Machine-learning estimates, not calculations

| crystal | space group | case | theory | result |
|---|---|---|---|---|
| diamond-cubic Ge | - | tellurium–nitrogen complex (Te_Ge–N_Ge) | ML-hybrid DFT (HSE06) | binding energy Eb (isolated defects minus complex) for neutral defects 2.14 eV |
| monoclinic ZrO2 | - | copper–beryllium complex (Cu_Zr–Be_Zr) | ML-predicted hybrid DFT (HSE06) | binding energy Eb (isolated defects minus complex) for (Be_Zr–Cu_Zr)•• from Be_Zr• + Cu_Zr• 1.08 eV |
| wurtzite GaN | P63mc | strontium–arsenic complex (Sr_Ga–As_N) | ML-estimated hybrid DFT (HSE06) | binding energy Eb (isolated defects minus complex) for (As_N–Sr_Ga)•••• from As_N• + Sr_Ga• + 2 h⁺ 1.42 eV |
| bixbyite In2O3 | Ia-3 | Ca on In's site next to Si on In's site | ML-hybrid DFT (HSE06) | binding energy Eb (isolated defects minus complex) for (Ca_In–Si_In)× from Ca_In′ + Si_In• 0.67 eV |
| diamond cubic Si | Fd-3m | yttrium–bismuth complex (Y_Si–Bi_Si) | ML-estimated hybrid DFT (HSE06) | binding energy Eb (isolated defects minus complex) for (Bi_Si–Y_Si)× from Bi_Si• + Y_Si′ 0.69 eV |
| InGaZnO4 (indium gallium zinc oxide) | P2/m | vacancy–yttrium complex (Vac_Ga–Y_Ga), atomically ordered alloy | ML-hybrid DFT (HSE06) | binding energy Eb (isolated defects minus complex) for (Y_Ga–Vac_Ga)′′ from Y_Ga× + Vac_Ga′′ 0.56 eV |
| zinc-blende GaSb | - | magnesium–copper complex (Mg_Ga–Cu_Ga) | ML-hybrid DFT (HSE06) | binding energy Eb (isolated defects minus complex) for EF = Ev + Eg/2 -0.3 eV |
| theta-Al2O3 | - | complex of vanadium in an interstitial position and hydrogen in an interstitial position | surrogate hybrid DFT (HSE06) | binding energy Eb (isolated defects minus complex) for EF = Ev + Eg/2 0.21 eV |
| 2H-MoS2 | P63/mmc | Be on Mo's site next to Fe on Mo's site | ML-predicted hybrid DFT (HSE06) | binding energy Eb (isolated defects minus complex) for (Be_Mo–Fe_Mo)′ from Be_Mo′ + Fe_Mo× 0.1 eV |
| zinc-blende GaAs | F-43m | chlorine–aluminum complex (Cl_i–Al_Ga) | estimated hybrid DFT (HSE06) | binding energy Eb (isolated defects minus complex) for (Al_Ga–Cl_i)′ from Al_Ga× + Cl_i′ 0.29 eV |
| sphalerite-type CdTe | - | tantalum–arsenic complex (Ta_Cd–As_Te) | ML-hybrid DFT (HSE06) | binding energy Eb (isolated defects minus complex) for neutral defects 1.9 eV |
| cubic Y2O3 | Ia-3 | Mo on Y's site next to Zn on Y's site | ML-estimated hybrid DFT (HSE06) | binding energy Eb (isolated defects minus complex) for (Mo_Y–Zn_Y)′′′ from Mo_Y′′ + Zn_Y′ 0.26 eV |
| c-BN | - | boron–fluorine complex (B_i–F_N) | surrogate hybrid DFT (HSE06) | binding energy Eb (isolated defects minus complex) for (F_N–B_i)•• from F_N• + B_i• 0.18 eV |
| wurtzite AlN | - | silicon–arsenic complex (Si_N–As_Al) | ML-estimated hybrid DFT (HSE06) | binding energy Eb (isolated defects minus complex) for (As_Al–Si_N)•••• from As_Al•• + Si_N•• -0.57 eV |
| baddeleyite-type HfO2 | - | hydrogen–phosphorus complex (H_i–P_Hf) | ML-estimated hybrid DFT (HSE06) | binding energy Eb (isolated defects minus complex) for (P_Hf–H_i)′′′′ from P_Hf′′′ + H_i′ 0.53 eV |
| B1 MgO | - | fluorine–niobium complex (F_i–Nb_Mg) | ML-hybrid DFT (HSE06) | binding energy Eb (isolated defects minus complex) for (Nb_Mg–F_i)• from Nb_Mg•• + F_i′ 1.22 eV |
| CuAu-I ordered InGaAs2 | P-4m2 | Zn on Ga's site next to interstitial Co, an ordered alloy | surrogate hybrid DFT (HSE06) | binding energy Eb (isolated defects minus complex) for p-type limit, EF = Ev 0.75 eV |
| ordered Hf0.5Zr0.5O2 | Pc | yttrium–tungsten complex (Y_Zr–W_Zr), atomically ordered alloy | ML-hybrid DFT (HSE06) | binding energy Eb (isolated defects minus complex) for (W_Zr–Y_Zr)′′′′′ from W_Zr′′′′ + Y_Zr′ -0.35 eV |
| quartz-type GeO2 | - | copper–magnesium complex (Cu_i–Mg_Ge) | ML-predicted hybrid DFT (HSE06) | binding energy Eb (isolated defects minus complex) for (Mg_Ge–Cu_i)× from Mg_Ge′ + Cu_i• 2.36 eV |
| rutile SnO2 | - | yttrium–silicon complex (Y_Sn–Si_Sn) | estimated hybrid DFT (HSE06) | binding energy Eb (isolated defects minus complex) for (Si_Sn–Y_Sn)× from Si_Sn× + Y_Sn× 0.86 eV |
| cubic Sc2O3 | Ia-3 | iron–vacancy complex (Fe_i–Vac_O) | surrogate hybrid DFT (HSE06) | binding energy Eb (isolated defects minus complex) for (Vac_O–Fe_i)•••• from Vac_O•• + Fe_i•• -0.69 eV |
| zinc-blende Si0.5Ge0.5 | - | phosphorus–nitrogen complex (P_Si–N_Ge), atomically ordered alloy | surrogate hybrid DFT (HSE06) | binding energy Eb (isolated defects minus complex) for (N_Ge–P_Si)× from N_Ge′ + P_Si• 1.22 eV |
| wurtzite ZnO | - | scandium–copper complex (Sc_Zn–Cu_Zn) | surrogate hybrid DFT (HSE06) | binding energy Eb (isolated defects minus complex) for (Cu_Zn–Sc_Zn)• from Cu_Zn× + Sc_Zn• 0.1 eV |
| cubic AlAs | - | antimony–phosphorus complex (Sb_Al–P_Al) | surrogate hybrid DFT (HSE06) | binding energy Eb (isolated defects minus complex) for neutral defects 0.5 eV |